Q: What does ML-r2SCAN give for Ca6PtO8 [Fm-3m, #225]?
A: The r2SCAN electronic dielectric constant is 3.74.